Estimated by a model fitted to DFT

Fdd2 PdF4(100) on Fm-3m BaO(100) by ML-r²SCAN+rVV10 => ideal work of separation (W_sep) 2 J/m^2